1. SiSeO in No. 119: ML-DFT-r2SCAN estimated energy gap 3.5 eV
2. Mg2OsN4 in P21/m: ML-DFT-r2SCAN hole eff. mass 1.6 mₑ